Estimates from a network trained on simulations for possibly hypothetical materials (not first-principles results)

crystal; symmetry; case; theory; result
La3TiO4Cl5; Pnma; at 300 K; ML-r²SCAN; median lifetime (heat carriers) 4.7 ps
Na3La2AcS6; C2/m; -; ML-r2SCAN+rVV10 shifted to the HSE06 gap; birefringence at long wavelengths 0.108
ZnMnGa4Se8; P-4; -; ML-r2SCAN+rVV10 shifted to the HSE06 gap; onset of direct absorption at 1 per μm 2.75 eV
strontium metaantimonate; C2/c; -; ML-DD-r2SCANH with spin-orbit coupling; excess of the least direct gap over the band gap by DD-r2SCANH 0.060 eV
Bi6FeTe2; P-62m; -; ML-r2SCAN+rVV10; vibrational free energy (1000 K) -594 meV/atom
LuUMn2Si2Ge2; C2/m; -; ML-r²SCAN; states at the Fermi level 0.500 per eV per atom
NbPd8Zn2; C2/m; -; ML-r²SCAN; reflectance (650 nm) 63.1 %
Cs6Ag3O2; P321; -; ML-r2SCAN+rVV10; volume 40.1 Å³/atom
La15Co12Ni2SnRh; Pnma; -; ML-r²SCAN; hydrostatic bulk modulus 54 GPa
Mg2ZnGa3Fe2Co; C2/m; -; ML-r²SCAN; universal anisotropy index 0.67
Sr8Fe8Sn7GeSe4; C2/m; -; ML-r²SCAN; lead of parallel spins over the best other order -92 meV per magnetic atom
CsLaO2; I-42d; -; ML-r²SCAN; hole mass (in the ab plane) 2.42 m_e